Output of a DFT surrogate (not simulated directly).

crystal, theory, interface energy [J/m²]
Ti₂AlC deposited on AlGaSb₂(110), ML-r2SCAN, 0.62
LaIr5 on diamond(001), ML-r2SCAN, 3.53
TaSi2 on GaN(10-10), ML-r2SCAN, 1.91
Hf₃Rh₅ deposited on AlGaN₂(0001̄), ML-r2SCAN, 1.72
YAu deposited on AlGaN₂(101̄0), ML-r2SCAN, -0.28
VPd₂ deposited on CdTe(001), ML-r2SCAN, 0.60
PdSn on c-BN(001), ML-r2SCAN, 5.04
TiP on diamond(111), ML-r2SCAN, 3.31
Hf₅Sn₃ deposited on Si(110), ML-r2SCAN, 0.17
NiAl deposited on Ga₂AsP(110), ML-r2SCAN, 1.32
Pt3Sn on diamond(001), ML-r2SCAN, 4.13
TiC deposited on InGaP₂(001), ML-r2SCAN, 0.45
Ti2N on Ge(111), ML-r2SCAN, 1.03
Zr₃Au deposited on AlP(110), ML-r2SCAN, 0.00
ErSb on AlP(001), ML-r2SCAN, 0.67
Os deposited on GaP(110), ML-r2SCAN, 1.79
Ti₂Pd₃ deposited on CdSe(0001), ML-r2SCAN, 0.18
Zr2Ag on CdSe(0001), ML-r2SCAN, -0.77
VNi₃ deposited on AlGaN₂(0001), ML-r2SCAN, 2.01
Pt₃Si deposited on BeTe(001), ML-r2SCAN, 0.66
Ti₅Ge₃ deposited on AlP(001), ML-r2SCAN, 0.59
"Er₅Si₃ deposited on Si(111), with As segregation", ML-r2SCAN, 0.02
VPt deposited on Ge(100), ML-r2SCAN, 0.76
V₃Pd deposited on AlGaAs₂(001), ML-r2SCAN, 0.66
Ta₂Se deposited on SiGe(100), ML-r2SCAN, 0.50
Ti₅Ge₃ deposited on 4H-SiC(0001̄), ML-r2SCAN, 1.95
RhGa deposited on CdSe(101̄0), ML-r2SCAN, 0.97
ScB₁₂ deposited on GaN(0001), ML-r2SCAN, 0.36
La₃Te₄ deposited on Ga₂AsSb(001), ML-r2SCAN, 0.37
Ti₃SiC₂ deposited on Ga₂AsSb(001), ML-r2SCAN, -0.67
Ti₃SiC₂ deposited on InGaAs₂(110), ML-r2SCAN, -0.70
MgY on Si(110), ML-r2SCAN, -0.70